GaAlBN3 [P1] (at 300 K) was studied in ML-DFT (r2SCAN), where its median group velocity of heat-carrying phonons equals 5.31 km s⁻¹.
KGd2AlPdO6 [C2/c] (at 300 K) was studied in ML-DFT (r2SCAN), where its median group velocity of heat-carrying phonons equals 2.73 km s⁻¹.
anticotunnite caesium sulphide (at 300 K) was studied in ML-r2SCAN+rVV10, where its median group velocity of heat-carrying phonons equals 1.203 km s⁻¹.
Within ML-DFT (r2SCAN), NaTbP₂Se₆ [P-1] (at 300 K) is found to have a median group velocity of heat-carrying phonons of 1.62 km s⁻¹.
Within ML-DFT (r2SCAN), Ba₃Sc₂MoO₉ [P-3m1] (at 300 K) is found to have a median group velocity of heat-carrying phonons of 3.09 km s⁻¹.
Within ML-r2SCAN+rVV10, AsGeO3 [P-31m] (at 300 K) is found to have a median group velocity of heat-carrying phonons of 2.95 km s⁻¹.
SrCu4TiO(PO4)4 [P4212] (at 300 K) was studied in ML-DFT (r2SCAN), where its median group velocity of heat-carrying phonons equals 2.66 km s⁻¹.
gallium orthotantalate [I-4m2] (at 300 K) was studied in ML-DFT (r2SCAN), where its median group velocity of heat-carrying phonons equals 2.96 km s⁻¹.
Cs2MnF6 [P63mc] (at 300 K) was studied in ML-r2SCAN+U, where its median group velocity of heat-carrying phonons equals 1.46 km s⁻¹.
Ga₃CrO₆ [Pc] (at 300 K) was studied in ML-r2SCAN+U, where its median group velocity of heat-carrying phonons equals 4.08 km s⁻¹.
Within ML-r2SCAN+rVV10, SrIn₂Se₂O₂ [C2] (at 300 K) is found to have a median group velocity of heat-carrying phonons of 1.81 km s⁻¹.
BiHo₃S₆ [P2₁/m] (at 300 K) was studied in ML-DFT (r2SCAN), where its median group velocity of heat-carrying phonons equals 1.78 km s⁻¹.
CaSnPb₃Se₃F₁₆ [R-3m] (at 300 K) was studied in ML-DFT (r2SCAN), where its median group velocity of heat-carrying phonons equals 1.50 km s⁻¹.
Sr₂FePaO₆ [Fm-3m] (at 300 K) was studied in ML-r2SCAN+U, where its median group velocity of heat-carrying phonons equals 2.71 km s⁻¹.
Within ML-DFT (r2SCAN), Ca₂(SO₃)F₂ [Pnma] (at 300 K) is found to have a median group velocity of heat-carrying phonons of 2.97 km s⁻¹.
CaGeSe₂ [P3m1] (at 300 K) was studied in ML-r2SCAN+rVV10, where its median group velocity of heat-carrying phonons equals 2.01 km s⁻¹.
Y4Mn4Te5S5 [I4/mmm] (at 300 K) was studied in ML-r2SCAN+rVV10, where its median group velocity of heat-carrying phonons equals 2.04 km s⁻¹.
Within ML-r2SCAN+U, FeCo3Sb8O24 [P3m1] (at 300 K) is found to have a median group velocity of heat-carrying phonons of 3.41 km s⁻¹.
CuAsSe2 [I-42d] (at 300 K) was studied in ML-DFT (r2SCAN), where its median group velocity of heat-carrying phonons equals 1.79 km s⁻¹.
Within ML-r2SCAN+U, FeSnO(YO₃) [Pnma] (at 300 K) is found to have a median group velocity of heat-carrying phonons of 2.74 km s⁻¹.
Within ML-r2SCAN+U, FrPuO4 [P4/mmm] (at 300 K) is found to have a median group velocity of heat-carrying phonons of 2.48 km s⁻¹.
In₆MoO₁₂ [R-3] (at 300 K) was studied in ML-DFT (r2SCAN), where its median group velocity of heat-carrying phonons equals 2.86 km s⁻¹.
Within ML-r2SCAN+rVV10, Ba₂Si₆SbS₉ [P2/m] (at 300 K) is found to have a median group velocity of heat-carrying phonons of 2.04 km s⁻¹.
lanthanum orthoniobate [I4₁/amd] (at 300 K) was studied in ML-r2SCAN+U, where its median group velocity of heat-carrying phonons equals 3.04 km s⁻¹.
Within ML-r2SCAN+rVV10, Cs₃Ba₆Mg₃CuHgSb₈ [P2₁] (at 300 K) is found to have a median group velocity of heat-carrying phonons of 1.46 km s⁻¹.
Mg₃FeCl₈ [C2/m] (at 300 K) was studied in ML-r2SCAN+U, where its median group velocity of heat-carrying phonons equals 2.54 km s⁻¹.
Within ML-DFT (r2SCAN), Sr2MgTeO6 [P21/c] (at 300 K) is found to have a median group velocity of heat-carrying phonons of 3.08 km s⁻¹.
Within ML-DFT (r2SCAN), ordered MgSn₀.₅Si₀.₅P₂ [P-1] (at 300 K) is found to have a median group velocity of heat-carrying phonons of 3.11 km s⁻¹.
Within ML-DFT (r2SCAN), Nd₃MnGaS₇ [P6₃] (at 300 K) is found to have a median group velocity of heat-carrying phonons of 2.42 km s⁻¹.
Within ML-DFT (r2SCAN), Ti₆IrRuO₁₆ [P-62m] (at 300 K) is found to have a median group velocity of heat-carrying phonons of 3.77 km s⁻¹.
Sc6TeO12 [R-3] (at 300 K) was studied in ML-DFT (r2SCAN), where its median group velocity of heat-carrying phonons equals 4.23 km s⁻¹.
Within ML-r2SCAN+rVV10, Li₃SiTe₃ [P-31m] (at 300 K) is found to have a median group velocity of heat-carrying phonons of 1.71 km s⁻¹.